Output of a DFT surrogate for materials that may not exist (not simulated directly):

Q: What does ML-r²SCAN give for Sn2Ag8Al3Mg8Y (P6/mmm)?
A: The absorption cross section per particle volume (C_abs/V) for a small sphere immersed in water, 400 to 700 nm is 12.2 μm²/μm³.

Task: estimate the ML-r²SCAN result for SnCo8Nb3 (P3m1) (remark: probably metallic, and in good metals electrons carry most of the heat).
Answer: minimum lattice thermal conductivity 0.97 W/m·K

Q: What does ML-r²SCAN give for InIrLa4 (C2/c)?
A: The transport spin polarisation is 2 %.

Task: estimate the ML-r²SCAN result for Cd7Mg21Nd8 (P-62c).
Answer: ω_p,min 1.78 eV

Task: estimate the ML-r2SCAN+rVV10 result for La4N2I5 (Immm).
Answer: C33 57 GPa

Q: What does ML-r²SCAN give for Sr5Ba6 (Immm)?
A: The luminous transmittance of a 10 nm thick film is 56.5 %.

Q: What does ML-r²SCAN give for USe2O9 (P-1)?
A: The n is 1.77.

Q: What does ML-r²SCAN give for Be13Pt2LiB2 (P-6m2)?
A: The E_coh is 4.45 eV/atom.

Task: estimate the ML-r²SCAN result for V2CaBa3O9 (P1).
Answer: C13 52 GPa

Q: What does ML-r²SCAN give for CaTi2SiHgO8 (I-42m)?
A: The r2SCAN band gap before spin-orbit correction is 2.49 eV.

Task: estimate the ML-r²SCAN result for ScIn3O6 (Pmc21).
Answer: volume per atom 12.4 A^3/atom

Q: What does ML-r²SCAN give for Ni4Zr3 (R-3)?
A: The unscreened free-electron (Drude) plasma energy is 2.61 eV.